Calculated results with some random noise added

Formula & Space group & System & Method & Remark & Result \\
\hline
monoclinic HfO2 & P21/c & N on O's site next to Sc on Hf's site & approximate HSE06 hybrid DFT & - & binding energy Eb for EF at the CBM (positive means attraction) -0.51 eV \\
ordered Hf0.5Zr0.5O2 & No. 7 & complex formed by an Al dopant on a Zr site and a Si dopant on a Hf site (Al_Zr–Si_Hf), an ordered alloy & approximate HSE06 hybrid DFT & - & binding energy Eb for Al_Zr^- + Si_Hf^0 -> (Al_Zr-Si_Hf)^- (positive means attraction) 0.59 eV \\
diamond-cubic Ge & No. 227 & complex formed by Bi on a lattice site and Si on a lattice site (Bi_Ge–Si_Ge) & approximate HSE06 hybrid DFT & - & binding energy Eb for EF at the CBM (positive means attraction) -0.13 eV \\
α-quartz GeO2 & No. 152 & complex formed by an O-site vacancy and interstitial H (V_O–H_i) & approximate HSE06 hybrid DFT & - & binding energy Eb for neutral defects (positive means attraction) 0.84 eV \\
alpha-quartz SiO2 & No. 154 & complex formed by a F dopant on an O site and interstitial H (F_O–H_i) & approximate HSE06 hybrid DFT & the host may rearrange around F_O(0) & binding energy Eb for neutral defects (positive means attraction) 4.49 eV \\
zinc-blende InP & - & complex formed by an O dopant on a P site and an In-site vacancy (O_P–V_In) & approximate HSE06 hybrid DFT & O_P–v_In can rearrange into a lower defect; v_In can rearrange into a lower defect & binding energy Eb for O_P^+ + V_In^3- -> (O_P-V_In)^2- (positive means attraction) 1.86 eV \\
wurtzite BeO & - & beryllium divacancy (V_Be–V_Be) & approximate HSE06 hybrid DFT & v_Be–v_Be can rearrange into a lower defect & binding energy Eb for V_Be^- + V_Be^0 -> (V_Be-V_Be)^- (positive means attraction) 0.34 eV \\
CuAu-I ordered InGaAs2 & P-4m2 & Sn on In's site next to a vacancy of As, an ordered alloy & approximate HSE06 hybrid DFT & - & binding energy Eb for Sn_In^+ + V_As^+ -> (Sn_In-V_As)^2+ (positive means attraction) -0.2 eV \\